Predictions of a model fitted to DFT:

Te₇₀Sb₁₇Se₁₃ glass
functional: ML-r2SCAN with HSE06's shift
remark: a learned potential made the glass; this method failed a lab check
estimated E_Tauc: 0.55 eV

monoclinic NiPdTaTe₃ (P2₁/m)
functional: ML-r2SCAN+rVV10
estimated electronic band gap: 0.00 eV